Estimated by a model fitted to DFT

formula, theory, remark, result
cubic TiIr3(111) covered by cubic LaCd(100), surrogate r2SCAN+rVV10, -, separation work 3.52 J/m²
Sr-terminated SrZrO3(010) (orthorhombic perovskite type) with a Ce(111) overlayer, surrogate r2SCAN+rVV10, this method failed a lab check: a work of adhesion's change between two substrates, ideal work of separation (W_sep) 1.34 J/m²
tetragonal CuInSe2(101) covered by rhombohedral TlErS2(0001), surrogate r2SCAN+rVV10, -, separation work 0.23 J/m²
orthorhombic Bi2TeO6(010) covered by rhombohedral Bi(0001), surrogate r2SCAN+rVV10, this method failed a lab check: work of separation, separation work 0.56 J/m²
F-43m AlP(100) on P63mc ZnO(11-20), surrogate r2SCAN+rVV10, -, separation work 2.67 J/m²
Pm-3m BaSnO3(110) on Fm-3m K2SiF6(110), surrogate r2SCAN+rVV10, -, separation work 0.63 J/m²
cubic GaP(100) covered by tetragonal Mn3Ga(001), surrogate r2SCAN+rVV10, this method failed a lab check: work of separation, separation work 2.67 J/m²
YAlO3(100) (orthorhombic perovskite type) with an Ag(001) overlayer, surrogate r2SCAN+rVV10, this method failed a lab check: a work of adhesion's change between two substrates, ideal work of separation (W_sep) 0.93 J/m²
orthorhombic InSbS3(001) covered by tetragonal YSi2(103), surrogate r2SCAN+rVV10, this method failed a lab check: work of separation, separation work 0.7 J/m²
Pnma MoGe2(101) on P42/mnm TiO2(110), surrogate r2SCAN+rVV10, this method failed a lab check: work of separation, separation work 1.02 J/m²
C15 ZrW2(111) covered by cubic LaMg2(111), surrogate r2SCAN+rVV10, -, separation work 3.49 J/m²
R-3m MoB2(10-11) on I4/mmm MoSi2(001), surrogate r2SCAN+rVV10, -, separation work 3.86 J/m²
Pmmn RuB2(110) on Pm-3m YPt3(100), surrogate r2SCAN+rVV10, -, separation work 4.07 J/m²
P63/mmc Ti2InN(10-10) on I41/amd HfSiO4(110), surrogate r2SCAN+rVV10, this method failed a lab check: work of separation, separation work 0.94 J/m²
Y2Si2O7(110) (thortveitite type) with a V(110) overlayer, surrogate r2SCAN+rVV10, this method failed a lab check: a work of adhesion's change between two substrates, ideal work of separation (W_sep) 1.64 J/m²
orthorhombic Si2CN4(100) covered by rhombohedral AgInO2(01-12), surrogate r2SCAN+rVV10, -, separation work 1.37 J/m²
cubic Laves phase PrPt2(110) covered by hexagonal Nb4AlC3(0001), surrogate r2SCAN+rVV10, -, separation work 3.91 J/m²
trigonal ThCu2P2(10-11) covered by monoclinic Hf2Te(001), surrogate r2SCAN+rVV10, this method failed a lab check: work of separation, separation work 1.23 J/m²
delafossite PtCoO2(11-20) covered by cubic V3Sn(100), surrogate r2SCAN+rVV10, -, separation work 3.97 J/m²
orthorhombic BiInO3(100) covered by rock-salt LiF(100), surrogate r2SCAN+rVV10, -, separation work 0.48 J/m²
fcc Ni(110) covered by cubic Ti2C(100), surrogate r2SCAN+rVV10, -, separation work 3.98 J/m²
B-terminated MgB2(0001) (aluminium diboride type) with a Cr(110) overlayer, surrogate r2SCAN+rVV10, "this method has passed no lab check, and failed one on pairs that react", ideal work of separation (W_sep) 5.99 J/m²
Im-3m Ta(100) on P63/mmc GaSe(0001), surrogate r2SCAN+rVV10, this method failed a lab check: work of separation, separation work 2.05 J/m²
cubic GaSb(111)B covered by rhombohedral PdCoO2(0001), surrogate r2SCAN+rVV10, this method failed a lab check: work of separation, separation work 3.52 J/m²